These calculated values have been blurred a little, so none is exact

We ran approximate DFT-HSE06 on the Hf_Al–Si_Al pair in sapphire (aluminium oxide) and found that its binding energy (positive if they attract) (Hf_Al(+1) + Si_Al(+1) → Hf_Al–Si_Al(+2)) is -0.39 eV.

We ran approximate DFT-HSE06 on the As_Si–V_Si pair in 4H-carborundum (remark: As_Si–v_Si can rearrange into a lower defect) and found that its transition level above valence band (-1/-2) is 2.55 eV.

When C on O's site next to Mg on Hf's site in HfO2 (Pca21) is calculated with approximate DFT-HSE06, the binding energy (positive if they attract) (C_O(+3) + Mg_Hf(-2) → C_O–Mg_Hf(+1)) is 2.34 eV.

When the V_Se–H_i pair in zinc(II) selenide is calculated with approximate DFT-HSE06, the binding energy (positive if they attract) (v_Se(0) + H_i(+1) → v_Se–H_i(+1)) is 2.14 eV.

We ran approximate DFT-HSE06 on N_O in magnesia (remark: N_O(+4) may not be converged) and found that its transition level above valence band (+4/+3) is 0.61 eV.

When the F_O–Ge_Y pair in cubic yttrium(III) oxide is calculated with approximate DFT-HSE06, the transition level above valence band (0/-1) is 4.21 eV.

We ran approximate DFT-HSE06 on the W_Hf–V_Zr pair in hafnium zirconate (Pc, no. 7) (compositionally ordered alloy) (remark: a level of W_Hf–v_Zr may be missing) and found that its transition level above valence band (0/-2) is 1.54 eV.

We ran approximate DFT-r2SCAN on iridium-vacancy-assisted migration of iridium-site ruthenium in iridium and found that its migration barrier (in all three dimensions) is 3.03 eV.